Q: What does ML-r2SCAN+rVV10 give for the (101) facet of AgAl2CuS4 (I-42m, no. 121) (from the bulk band edges)?
A: The electron affinity (EA) is 3.78 eV.